Neural-network predictions:

Q: What does ML-r²SCAN give for orthorhombic Zr8Ga3Fe8Ir3 (Pnma)?
A: The maximum local magnetic moment is 2.68 μB.

Task: estimate the ML-r2SCAN+U result for tetragonal Rb9Ca2Mo3F25 (P4bm).
Answer: maximum local magnetic moment 1.21 μB

Q: What does ML-GGA-PBEsol give for Ti2Mn5V3Fe20Si10 (P-6)?
A: The maximum local magnetic moment is 1.91 μB.

Task: estimate the ML-OFR2 result for orthorhombic FeIrNi3 (Cmcm).
Answer: maximum local magnetic moment 2.98 μB